Properties predicted by machine learning (not first-principles results)

With ML-r²SCAN+D4, we obtain for Hf2S6Y in P-31m a shear modulus of 15 GPa.
Calculations on AsS5Se3Tl in R-3m with ML-r2SCAN meta-GGA yield a shear modulus of 12 GPa.
Calculations on BBaFO4Si in Cc with ML-r2SCAN meta-GGA yield a shear modulus of 46 GPa.
Calculations on PdTe3 in P-3m1 with ML-r²SCAN+rVV10 yield a shear modulus of 23 GPa.
With ML-r²SCAN+U, we obtain for CaNi2O18P4V2 in Pmc21 a shear modulus of 47 GPa.
With ML-r²SCAN+rVV10, we obtain for C6H4CdN6O8Pb2 in C2/c a shear modulus of 13 GPa.
Calculations on Ga6Ni4Sr in P-6m2 with ML-r2SCAN meta-GGA yield a shear modulus of 51 GPa.
With ML-r2SCAN meta-GGA, we obtain for MgZr3SbC2N in Pmma a shear modulus of 91 GPa.
With ML-r2SCAN meta-GGA, we obtain for HfNbSe4 in C2/m a shear modulus of 22 GPa.
With ML-r²SCAN+U+rVV10, we obtain for RbCaMn2Cl7 in C2/m a shear modulus of 10 GPa.
With ML-r2SCAN meta-GGA, we obtain for C2Ca2F in C2/m a shear modulus of 32 GPa.
With ML-r2SCAN meta-GGA, we obtain for B2Nb4Si14Ti5 in Fm-3m a shear modulus of 130 GPa.
With ML-r2SCAN meta-GGA, we obtain for ordered Ba0.5Ca0.5S in R-3m a shear modulus of 31 GPa.
With ML-r2SCAN meta-GGA, we obtain for CoHoS3 in P2/m a shear modulus of 55 GPa.
With ML-r²SCAN+U, we obtain for Ni7Ga2O10 in P1 a shear modulus of 101 GPa.
Calculations on Ni2Th3N5 in Immm with ML-r²SCAN+rVV10 yield a shear modulus of 107 GPa.
With ML-r²SCAN+rVV10, we obtain for O5Sb4 in P42/nmc a shear modulus of 17 GPa.
With ML-r2SCAN meta-GGA, we obtain for Ca6Al9As2Pd11Au2 in F222 a shear modulus of 31 GPa.
With ML-DFT (PBEsol), we obtain for Rb3Yb6Er6Sb2Te13 in R3m a shear modulus of 25 GPa.
Calculations on LaSn2Y2 in P4/mbm with ML-r2SCAN meta-GGA yield a shear modulus of 38 GPa.
With ML-r2SCAN meta-GGA, we obtain for P3PtZr2 in P6/mmm a shear modulus of 59 GPa.
With ML-r2SCAN meta-GGA, we obtain for Au4Ga3La2Si in P-4m2 a shear modulus of 37 GPa.
With ML-r2SCAN meta-GGA, we obtain for magnesium gallate in P42/mbc a shear modulus of 90 GPa.
With ML-r2SCAN meta-GGA, we obtain for HfTa9Nb2C6 in Cm a shear modulus of 143 GPa.
Calculations on Ta5Ru6Pd in Immm with ML-r2SCAN meta-GGA yield a shear modulus of 92 GPa.
Calculations on CsLi3Pr4S8 in P31m with ML-r²SCAN+rVV10 yield a shear modulus of 23 GPa.
With ML-r2SCAN meta-GGA, we obtain for Cu12MoSn10V11 in Immm a shear modulus of 61 GPa.
Calculations on Cu3GaO6Sc2 in C2 with ML-r2SCAN meta-GGA yield a shear modulus of 51 GPa.
With ML-r2SCAN meta-GGA, we obtain for As32CaNi15 in C2/m a shear modulus of 61 GPa.
Calculations on CaMnAl2O6 in C2/c with ML-r²SCAN+U yield a shear modulus of 76 GPa.
With ML-r²SCAN+rVV10, we obtain for C26H34Cl2N6O4 in P-1 a shear modulus of 6 GPa.
With ML-r²SCAN+rVV10, we obtain for Au3P4Pt3Sc3 in Imm2 a shear modulus of 45 GPa.